Neural-network predictions for real and hypothetical materials (not simulated directly):

| Crystal | Space group | System | Functional | Remark | Result |
|---|---|---|---|---|---|
| Ta2Ru4ZnSn (100) | Fd-3m | - | ML-DFT-r2SCAN | - | surface energy per unit area 2.87 J m⁻² |
| UP2Se6 | R3 | - | ML-r2SCAN and r2SCAN+rVV10 | - | electronic dielectric constant 7.16 |
| Sb2O5 | P6_3/m | carbon incorporated on the oxygen sublattice (C_O) | ML-r2SCAN+rVV10 with HSE06 band edges | further charges may be stable | (+/0) donor level above the valence band 2.58 eV |
| GePoO4 | I4_1/amd | bismuth incorporated on the germanium sublattice (Bi_Ge) | an ML model of the study of a defect (r2SCAN, against HSE06's band edges) | further charges may be stable | defect formation energy (DFE) with EF at the center of the band gap, under defect-favoring growth conditions 1.65 eV |